# Machine-learning estimates for possibly hypothetical materials (not first-principles results)

| formula | space group | system | functional | E_form [eV] |
|---|---|---|---|---|
| cubic MnTe (manganese(II) telluride) | Fm-3m, #225 | V_Te^0, Te-rich | ML-r2SCAN+rVV10 | 3.07 |